Calculated results with some random noise added

{"compound": "m-ZrO2", "system": "C_O-F_i pair", "method": "approximate HSE06", "remark": "C_O–F_i(-1) can rearrange into a lower defect; the host may rearrange around C_O–F_i(-1); C_O–F_i can rearrange into a lower defect; F_i can rearrange into a lower defect", "charge-conserving binding energy for C_O(0) + F_i(-1) → C_O–F_i(-1) [eV]": 1.47}
{"compound": "zircon-type HfSiO4", "system": "P on the Si sublattice directly beside substitutional Ti on the Hf site", "method": "approximate HSE06", "transition level above valence band (-2/-3) [eV]": 6.47}
{"compound": "A-type La2O3", "system": "nearest-neighbour configuration of the H_i defect and Hf substituting for La", "method": "approximate HSE06", "remark": "a level of Hf_La–H_i(-1) may be missing", "ε(0/-1) above the valence band maximum [eV]": 5.09}
{"compound": "4H-SiC", "space_group": "P63mc", "system": "complex of beryllium at a silicon site and germanium in place of one silicon atom", "method": "approximate HSE06", "fixed-charge binding energy (q = -2) [eV]": -0.03}
{"compound": "α-Al2O3", "system": "1NN complex of F at a site normally held by O with Ge occupying one Al site", "method": "approximate HSE06", "remark": "some electrons of F_O–Ge_Al(-3) may be the host's own; some electrons of F_O–Ge_Al(-4) may be the host's own", "transition level for -3/-4 relative to the VBM [eV]": 7.54}
{"compound": "polar orthorhombic HfO2", "space_group": "Pca21", "system": "complex of substitutional F on the O sublattice and N in place of one O atom", "method": "approximate HSE06", "binding energy (positive if they attract) (F_O(+1) + N_O(-1) → F_O–N_O(0)) [eV]": 0.18}
{"compound": "rock-salt MgO", "system": "B_Mg substitution next to Ga on the Mg site", "method": "approximate HSE06", "binding energy at E_F = the valence band's top [eV]": 0.1}
{"compound": "β-Si3N4", "system": "nearest-neighbour configuration of P substituting for Si and O at an interstitial site", "method": "approximate HSE06", "remark": "the host may rearrange around P_Si–O_i(-3)", "-1/-3 level, VBM-referenced [eV]": 4.92}
{"compound": "tetragonal SrTiO3", "space_group": "I4/mcm, no. 140", "system": "interstitial vanadium diffusion, tetragonal, q=+5", "method": "approximate DFT (r2SCAN)", "E_mig for 3D diffusion [eV]": 2.18}
{"compound": "wurtzite AlN", "system": "interstitial Be, q = +2", "method": "approximate r2SCAN", "remark": "The lowest form's or the saddle's largest moves, in the smaller cell and then in HSE06, add up to over 0.8 Å, so HSE06's value is less sure", "hopping barrier for long-range diffusion (within the (0 0 1) plane) [eV]": 0.94}
{"compound": "diamond cubic Si", "space_group": "Fd-3m", "system": "complex of the O interstitial and Au on the Si sublattice at nearest-neighbour separation", "method": "approximate HSE06", "pair binding energy for a Fermi level at mid-gap [eV]": 0.56}
{"compound": "wurtzite GaN", "system": "Al_Ga with a neighbouring V_Ga [-3]", "method": "approximate r2SCAN", "hopping barrier for long-range diffusion (within the (0 0 1) plane) [eV]": 2.09}
{"compound": "Hf0.5Zr0.5O2 in hafnia's polar orthorhombic form, with Hf and Zr in alternate (001) planes", "system": "La on Zr's site next to W on Hf's site", "method": "approximate HSE06", "binding energy of the pair in charge state -1 [eV]": 0.21}
{"compound": "rhombohedral LaAlO3", "space_group": "R-3c", "system": "nearest-neighbor pair of N at an O site and substitutional F on the O sublattice", "method": "approximate HSE06", "remark": "the host may rearrange around F_O–N_O(+3)", "(+4/+3) level measured from the valence band maximum [eV]": 1.56}
{"compound": "wurtzite BeO", "system": "complex of substitutional B on the Be sublattice and a H atom at an interstitial site", "method": "approximate HSE06", "energy gain upon B_Be(-1) + H_i(-1) → B_Be–H_i(-2) [eV]": 1.33}
{"compound": "zinc-blende BN", "system": "nearest-neighbour configuration of O at a site normally held by N and substitutional C on the B site", "method": "approximate HSE06", "+2/+1 thermodynamic level (from VBM) [eV]": 1.79}
{"compound": "bixbyite Y2O3", "system": "As in interstitial configuration in the +3 charge state", "method": "approximate r2SCAN", "long-range migration barrier (in all three dimensions) [eV]": 1.91}
{"compound": "rutile SnO2", "system": "N-on-O substitution next to one Sb atom in place of a host Sn atom", "method": "approximate HSE06", "binding energy (positive if they attract) (Fermi level at mid-gap) [eV]": 0.33}
{"compound": "C", "space_group": "Fd-3m", "system": "S in place of one C atom next to a C_i interstitial", "method": "approximate HSE06", "binding energy of the pair in charge state +2 [eV]": 0.74}